Estimates, from a fitted model

For each compound: ML-estimated Debye temperature θ_D [kelvin]; ML-estimated bulk modulus B [GPa]
BiEr2Se4 198 57
Sr2ZnP2 314 52
Ta0.81Ru0.97Mo0.03P 367 249
Ti3Ge0.23Ga0.77 423 117
Ti2AlAu0.75N0.25 373 149
Al1.18Bi0.82Ni 264 90
Ge2.142Mn0.0225Pb0.2025Sb1.998O4.644 288 46.6
InLu2S2 226 70
Pd4La3 (R-3, no. 148) 174 78
Co3Mn4LaO12 562 189
Mg4Pd7Si6 345 132
GdIn0.9Cu0.1Pt2 206 126
Be13Sr 941 97
Lu0.45Er0.55VO4 410 140
Pt2InZr 195 168
Hf4Sm4SiO16 445 182
CaNi0.2024Co1.6376As2 272 68
Cu2Lu7Se2 (Imm2, no. 44) 212 70
LaBa3P 120 17.4
Ru4Mn3LaO12 473 195
CuMnDyO4 419 140
AlMgP 439 60
BiCaK 189 24.6
SiPO4 538 47.1